Surrogate-model predictions for materials that may not exist (not simulated directly):

non-crystalline zinc magnesium oxynitride (Mg/(Zn+Mg) = 0.22, N/(N+O) = 0.06)
functional: ML-r²SCAN with HSE06's shift
remark: a learned potential made the glass; this method failed a lab check
predicted band gap energy by the Tauc method: 2.30 eV

Au3O6Sc in P-1, #2, substitutional chromium on the scandium site
functional: ML-r²SCAN with HSE06 band edges
remark: further charges may be stable
ε(+1/0) − E_v: 0.67 eV

Ru(0001) (P6_3/mmc) on TlInS2(10-10) (P6_3/mmc)
functional: ML-r²SCAN+rVV10 with HSE06 band edges
remark: this method failed a lab check
Schottky barrier to the conduction band: 0.01 eV

CuGeSe7Y3 in P6_3, #173, yttrium antisite on the copper site, defect formation energy minimized over growth conditions
functional: ML-r²SCAN with HSE06 band edges
remark: further charges may be stable
E_form (E_F at midgap): 2.19 eV

non-crystalline Ta0.49Al0.3W0.15Sr0.06O2.185
functional: ML-r²SCAN+rVV10
remark: a learned potential made the glass
formation energy E_f: -2.94 eV per atom

Y6Hf3Ta9B2P6 in P-3m1
functional: ML-r²SCAN
E_f: -0.86 eV per atom

interface of Al0.9375Ga0.0625As0.6875P0.3125 with In0.125Ga0.875As0.75P0.25 on a (001) GaP0.5Sb0.5 substrate
functional: ML-HSE06+SOC
remark: this method failed a lab check
valence band lineup (Al0.9375Ga0.0625As0.6875P0.3125 measured from In0.125Ga0.875As0.75P0.25): -0.52 eV

Br2I3Na12Pd2 in R-3m, #166
functional: ML-r²SCAN
compression modulus: 14.2 GPa

non-crystalline B0.74La0.26O1.5
functional: ML-r²SCAN
remark: a learned potential made the glass
ε_s: 9.5

BaCeO4Sr in P-1, #2, temp. 300 K
functional: ML-r²SCAN+U
κ_lat without phonon-isotope scattering: 2.03 W/(m K)

ordered Al0.25Ga0.75P in P4_2/mcm, #132
functional: ML-r²SCAN
rigidity modulus: 51 GPa

O8PrSbSr4 in Cmmm, #65
functional: ML-HSE06
ion-clamped dielectric constant: 3.47